Estimates from a network trained on simulations for possibly hypothetical materials (not simulated directly):

With ML-r2SCAN+rVV10, we obtain for ZnInAl2AsSe4 (space group C2) (at 300 K) an isotopically pure lattice thermal conductivity of 7.4 W/(m K).
Calculations on RbMoSbO6 (space group Ima2) (temperature: 300) with ML-r²SCAN yield a mean lattice thermal conductivity with one isotope of each element at 300 K by the Boltzmann equation in r2SCAN of 1.96 W/(m K).
With ML-r²SCAN, we obtain for CdHfN2 (space group P3m1) a mean lattice thermal conductivity with one isotope of each element at 300 K by the Boltzmann equation in r2SCAN of 7.2 W/(m K).
Calculations on Sr3GeS5 (space group Pnma) (at 300 K) with ML-r2SCAN+rVV10 yield an isotopically pure lattice thermal conductivity of 0.95 W/(m K).
With ML-r2SCAN+rVV10, we obtain for TlBiSe3 (space group R3m) (temperature: 300 K) an isotopically pure lattice thermal conductivity of 0.79 W/(m K).
Calculations on KBaInWO6 (space group F-43m) (temperature: 300 K) with ML-r²SCAN yield an isotopically pure lattice thermal conductivity of 5.3 W/(m K).
Calculations on InGaSe3 (space group C2/m) (temperature: 300 K) with ML-r2SCAN+rVV10 yield an isotopically pure lattice thermal conductivity of 2.79 W/(m K).
With ML-r²SCAN, we obtain for Ca5SrS6 (space group C2/m) (temperature: 300 K) an isotopically pure lattice thermal conductivity of 10.2 W/(m K).
With ML-r²SCAN, we obtain for C22H44N2O4 (space group P-1) (at 300 K) an isotopically pure lattice thermal conductivity of 1.64 W/(m K).
With ML-r²SCAN, we obtain for NdAgTe2 (space group P-42_1m) a mean lattice thermal conductivity with one isotope of each element at 300 K by the Boltzmann equation in r2SCAN of 0.95 W/(m K).
With ML-r2SCAN+U, we obtain for Ta3V6Mo2WO18 (space group Pmm2) (at 300 K) an isotopically pure lattice thermal conductivity of 12.0 W/(m K).
Calculations on Sr3P4 (space group Fdd2) (temperature: 300 K) with ML-r2SCAN+rVV10 yield an isotopically pure lattice thermal conductivity of 2.67 W/(m K).
Calculations on scheelite-type ErAsO4 (temperature: 300 K) with ML-r²SCAN yield an isotopically pure lattice thermal conductivity of 10.4 W/(m K).
With ML-r²SCAN, we obtain for CuBiF6 (space group R-3) (temperature: 300 K) an isotopically pure lattice thermal conductivity of 2.93 W/(m K).
With ML-r²SCAN, we obtain for Ca2HfO4 (space group Pbam) (temperature: 300 K) an isotopically pure lattice thermal conductivity of 9.1 W/(m K).
With ML-r²SCAN, we obtain for Er2CdS4 spinel (temperature: 300 K) an isotopically pure lattice thermal conductivity of 6.1 W/(m K).
Calculations on Lu7Cl6Br8 (space group R3) (temperature: 300) with ML-r2SCAN+rVV10 yield a mean lattice thermal conductivity with one isotope of each element at 300 K by the Boltzmann equation in r2SCAN of 1.18 W/(m K).
With ML-r²SCAN, we obtain for KTlBiF6 (space group Cmmm) (temperature: 300 K) an isotopically pure lattice thermal conductivity of 0.94 W/(m K).
With ML-r2SCAN+rVV10, we obtain for Al2CdSi2HgTe4 (space group I-42d) (temperature: 300) a mean lattice thermal conductivity with one isotope of each element at 300 K by the Boltzmann equation in r2SCAN of 1.76 W/(m K).
With ML-r2SCAN+U, we obtain for Sr2MnSnO5 (space group P-1) (temperature: 300 K) an isotopically pure lattice thermal conductivity of 2.55 W/(m K).
With ML-r²SCAN, we obtain for K3Na3Li2Al8Cd8P16 (space group P-1) (temperature: 300 K) an isotopically pure lattice thermal conductivity of 1.05 W/(m K).
With ML-r2SCAN+rVV10, we obtain for FePaO3 (space group P2_1/m) (temperature: 300 K) an isotopically pure lattice thermal conductivity of 6.6 W/(m K).
Calculations on GdNbO4 (space group P2/c) (at 300 K) with ML-r²SCAN yield an isotopically pure lattice thermal conductivity of 6.5 W/(m K).
With ML-r²SCAN, we obtain for zirconium(IV) chloride (space group P4_2/m) a mean lattice thermal conductivity with one isotope of each element at 300 K by the Boltzmann equation in r2SCAN of 0.88 W/(m K).
Calculations on Mg2BeV2O8 (space group P2_1/c) (temperature: 300) with ML-r²SCAN yield a mean lattice thermal conductivity with one isotope of each element at 300 K by the Boltzmann equation in r2SCAN of 6.8 W/(m K).
With ML-r2SCAN+U, we obtain for Zn2Ni2O5 (space group C2/m) (temperature: 300 K) an isotopically pure lattice thermal conductivity of 10.6 W/(m K).
With ML-r2SCAN+rVV10, we obtain for chalcopyrite-type BeSiP2 (temperature: 300) a mean lattice thermal conductivity with one isotope of each element at 300 K by the Boltzmann equation in r2SCAN of 140 W/(m K).
With ML-r²SCAN, we obtain for BeSnAs2 (space group P-4m2) a mean lattice thermal conductivity with one isotope of each element at 300 K by the Boltzmann equation in r2SCAN of 37 W/(m K).
Calculations on Ba3MgSe7 (space group Imm2) with ML-r2SCAN+rVV10 yield a mean lattice thermal conductivity with one isotope of each element at 300 K by the Boltzmann equation in r2SCAN of 1.18 W/(m K).
Calculations on Cs8ZrMo6O24 (space group C2/m) (temperature: 300 K) with ML-r²SCAN yield an isotopically pure lattice thermal conductivity of 0.46 W/(m K).
With ML-r²SCAN, we obtain for Cs5Al8Si3TeP13 (space group Amm2) (temperature: 300) a mean lattice thermal conductivity with one isotope of each element at 300 K by the Boltzmann equation in r2SCAN of 2.95 W/(m K).
Calculations on KAsH (space group P2_1/m) (temperature: 300 K) with ML-r2SCAN+rVV10 yield an isotopically pure lattice thermal conductivity of 1.42 W/(m K).